{"formula": "Be3Tc on amorphous SiO2", "xc": "ML-DFT-r2SCAN", "remark": "a learned potential made the glass; this method failed a lab check", "WF_eff [eV]": 3.90}
{"formula": "trigonal SrLi2Ca2Zn2As4", "sg": "P-3m1", "xc": "ML-r2SCAN+rVV10", "G [GPa]": 43.3}
{"formula": "amorphous S0.34Ga0.32Si0.17As0.1Sb0.07", "xc": "ML-r2SCAN+D3", "remark": "a learned potential made the glass", "E_form [eV/atom]": -0.37}
{"formula": "Ba2Cu3AgSb4", "sg": "P-4m2", "xc": "ML-r2SCAN+rVV10", "G [GPa]": 28.2}
{"formula": "rhombohedral Mg4PtGeGa2", "sg": "R-3m", "xc": "ML-DFT-r2SCAN", "B0 [GPa]": 72}
{"formula": "junction between Hg0.0625Zn0.0625Mg0.875Te and Cd0.3125Mg0.6875Se0.5Te0.5 grown on ZnTe(001)", "xc": "ML-HSE06 with spin–orbit coupling", "remark": "this method failed a lab check", "conduction band step from Hg0.0625Zn0.0625Mg0.875Te to Cd0.3125Mg0.6875Se0.5Te0.5 [eV]": -0.56}
{"formula": "hexagonal SrIr2Al3", "sg": "P6/mmm", "xc": "ML-DFT-r2SCAN", "G [GPa]": 58}
{"formula": "Cmce BaB2Se6(001) on Pm-3m BaSnO3(100)", "xc": "ML-r2SCAN+rVV10 with HSE06 band edges", "valence band step from BaSnO3 to BaB2Se6 [eV]": 0.99}
{"formula": "hexagonal MgZr4C2Bi", "sg": "P-6m2", "case": "C/Bi site exchange, charge: 0", "xc": "ML-DFT-r2SCAN", "close anti-site pair energy [eV]": 2.77}
{"formula": "cubic SrV", "sg": "Pm-3m", "case": "(210) surface plane", "xc": "ML-r2SCAN+rVV10", "surface energy per unit area [J/m2]": 0.57}
{"formula": "GaSb(110)–Mo2B interface", "xc": "ML-DFT-r2SCAN", "areal energy density of the interface [J/m2]": 1.49}
{"formula": "orthorhombic TiFe4Mo3As4", "sg": "Pnma", "case": "(210) surface plane", "xc": "ML-DFT-r2SCAN", "E_ads(H) from r2SCAN [eV]": -0.87}